# Values estimated by a neural network for possibly hypothetical materials (not calculations)

At the ML-DFT (r2SCAN) level, MgNiPdGa (space group F-43m) shows a plasma frequency of 7.21 eV.